# Properties predicted by machine learning for real and hypothetical materials

We ran ML-r²SCAN on Ba2SrSc4O9 in P-1 and found that its ionic permittivity is 15.4. When As₂CuO₇Zn in No. 14 is calculated with ML-r2SCAN and HSE06, the ionic permittivity is 5.2.